Calculated results with some random noise added

He on interstitial sites, q = 0 in β-Ga2O3 was studied in approximate r2SCAN, where its hopping barrier for long-range diffusion (along [0 1 0]) equals 0.3 eV.

Within approximate r2SCAN, the -2 state of interstitial O in zinc-blende CdTe (remark: The lowest form's or the saddle's largest moves, in the smaller cell and then in HSE06, add up to over 0.8 Å, so HSE06's value is less sure) is found to have a hopping barrier for long-range diffusion (in all three dimensions) of 1.22 eV.

Within approximate HSE06, Al in place of one Si atom paired with a Ni interstitial in diamond cubic Si (remark: at or just beyond a band edge in HSE06) is found to have a distance of the +1/0 level below the conduction band of 0.76 eV.

Be on B's site next to O on N's site in BN in F-43m was studied in approximate HSE06 (remark: at or just beyond a band edge in HSE06), where its ε(0/-2) referenced to the valence band edge equals 5.91 eV.

Se on the S sublattice paired with the S vacancy at nearest-neighbour distance in 2H-MoS2 was studied in approximate HSE06 (remark: Se_S–v_S(-1) has its parts in two layers), where its transition level above valence band (0/-1) equals 0.48 eV.

B on Si's site next to a vacancy of Si in 4H-SiC was studied in approximate HSE06 (remark: B_Si–v_Si(-4) may not be converged; B_Si–v_Si can rearrange into a lower defect), where its -3/-4 transition level relative to the CBM (downward) equals -0.11 eV.

The Ga_Hf-Mg_Hf complex in HfZrO4 in Pc (an ordered alloy) was studied in approximate HSE06 (remark: the host may rearrange around Ga_Hf–Mg_Hf(0); the host may rearrange around Mg_Hf(0)), where its energy released by the reaction Ga_Hf(0) + Mg_Hf(0) → Ga_Hf–Mg_Hf(0) equals 0.52 eV.

Within approximate HSE06, the F_O-F_O complex in cubic Sc2O3 in Ia-3 is found to have a +2/0 thermodynamic level (from VBM) of 5.09 eV.